A fitted model's guesses for real and hypothetical materials:

Calculations on Y2Ga2Sn3 (Ibam, no. 72) with ML-HSE06 hybrid DFT yield an estimated band gap of 0.00 eV.